Estimates, from a fitted model

# ML-estimated highest phonon frequency [cm^-1]; ML-estimated coefficient of thermal conductivity [W/(m K)]; ML-estimated melting temperature [K]; ML-estimated Debye temperature θ_D [K]
TbCr₀.₁Ir₂.₉O₂, 483, 10.0, 2100, 297
Co₂Dy₄P₂S₂O₁₇, 1199, 2.13, 1400, 407
DyRb₂Cl₅, 271, 0.86, 980, 166
Te₂PdCl, 241, 1.58, 790, 181
FeAsSe3, 313, 3.13, 870, 202
VNaOF₄, 976, 1.59, 600, 304
Bi₂Sc₂Lu₂O₉, 735, 1.80, 1800, 360
NaCu₀.₂Ag₀.₈C₂ (P4₂/mmc, #131), 2003, 4.34, 930, 273
F₃K₂O₄SV, 1201, 1.16, 810, 285
SbF5, 745, 2.57, 370, 234
MgZn₂Se₃, 299, 4.14, 1500, 264
Cs2Mo3Ag2O11, 949, 0.89, 960, 186
Rb0.19Cs0.81SnCl3, 135, 0.61, 590, 167
NbLa₆KTe₃O₂₁, 808, 1.77, 1900, 376
PdSb6S11, 347, 1.50, 800, 211
KAgC₂Sb₂, 1254, 2.61, 750, 168
P-3m1 Zn2Ga2Se5, 309, 3.11, 1300, 229
Sm₁.₉₄Eu₀.₀₆Ge₂O₇, 866, 2.64, 1800, 431
CuMnY₂O₆, 649, 2.66, 1800, 475
SnCoC₂, 993, 27.2, 1300, 417
SnGeTe₄, 223, 0.89, 790, 162
NiS₁.₉Se₀.₁, 460, 4.65, 1200, 413
Rb2TiCdO4, 769, 1.64, 1400, 260
Bi₂Cl₁₃Cs₅Mg, 311, 0.318, 890, 155